These calculated values have been blurred a little, so none is exact

At the approximate HSE06 level, a nearest-neighbor pair of an extra, interstitial Cu atom and Zn at a Si site in c-Si shows a position of the +1/0 level above the VBM of 0.25 eV.